Machine-learning estimates, not calculations

At the ML-predicted DFT-HSE06 level, Fe on Si's site next to Ga on Si's site in HfSiO4 (I41/amd) shows a binding energy (Fe<sub>Si</sub><sup>0</sup> + Ga<sub>Si</sub><sup>-</sup> -> (Fe<sub>Si</sub>-Ga<sub>Si</sub>)<sup>-</sup>, energy cost of separating the pair) of 0.16 eV. According to ML-estimated DFT-HSE06, the Zr<sub>La</sub>–Fe<sub>i</sub> pair in hexagonal La<sub>2</sub>O<sub>3</sub> (P-3m1) has a binding energy (Zr<sub>La</sub><sup>+</sup> + Fe<sub>i</sub><sup>3+</sup> -> (Zr<sub>La</sub>-Fe<sub>i</sub>)<sup>4+</sup>, energy cost of separating the pair) of 0.2 eV. At the ML-estimated DFT-HSE06 level, Ag on Si's site next to C on Si's site in diamond cubic Si (Fd-3m) shows a binding energy (Ag<sub>Si</sub><sup>0</sup> + C<sub>Si</sub><sup>0</sup> -> (Ag<sub>Si</sub>-C<sub>Si</sub>)<sup>0</sup>, energy cost of separating the pair) of 0.77 eV. According to estimated DFT-HSE06, the Zn<sub>Ga</sub>–Co<sub>i</sub> pair in wurtzite GaN (P6<sub>3</sub>mc) has a binding energy (neutral defects, energy cost of separating the pair) of 3.66 eV. At the ML-estimated DFT-HSE06 level, the F<sub>Ge</sub>–Cu<sub>i</sub> pair in diamond-cubic Ge shows a binding energy (Fermi level at the conduction band minimum, energy cost of separating the pair) of 1.21 eV. According to ML-estimated DFT-HSE06, Ag on Hf's site next to Y on Zr's site in HfZrO4 (Pc) (an ordered alloy) has a binding energy (neutral defects, energy cost of separating the pair) of 0.83 eV. According to estimated DFT-HSE06, the Al<sub>B</sub>–F<sub>As</sub> pair in zinc-blende BAs has a binding energy (Fermi level at the conduction band minimum, energy cost of separating the pair) of 1.69 eV. According to ML-estimated DFT-HSE06, Ag on Zn's site next to B on Ga's site in InGaZnO4 (P2/m) (an ordered alloy) has a binding energy (Ag<sub>Zn</sub><sup>+</sup> + B<sub>Ga</sub><sup>0</sup> -> (Ag<sub>Zn</sub>-B<sub>Ga</sub>)<sup>+</sup>, energy cost of separating the pair) of 0.54 eV. At the ML-DFT-HSE06 level, the complex formed by gold at the carbon position and vanadium at the silicon position in 4H-SiC (P6<sub>3</sub>mc) shows a binding energy (Au<sub>C</sub><sup>-</sup> + vanadium<sub>Si</sub><sup>-</sup> -> (Au<sub>C</sub>-vanadium<sub>Si</sub>)<sup>2-</sup>, energy cost of separating the pair) of 1.39 eV. According to ML-DFT-HSE06, the Nb<sub>Ga</sub>–Cu<sub>i</sub> pair in cubic GaP has a binding energy (Nb<sub>Ga</sub><sup>0</sup> + Cu<sub>i</sub><sup>-</sup> -> (Nb<sub>Ga</sub>-Cu<sub>i</sub>)<sup>-</sup>, energy cost of separating the pair) of 0.65 eV. According to estimated DFT-HSE06, the Cr<sub>i</sub>–Li<sub>i</sub> pair in cubic Cu<sub>2</sub>O (Pn-3m) has a binding energy (neutral defects, energy cost of separating the pair) of 0.37 eV. At the estimated DFT-HSE06 level, the Al<sub>Cd</sub>–Cu<sub>i</sub> pair in zinc-blende CdTe shows a binding energy (neutral defects, energy cost of separating the pair) of -0.27 eV.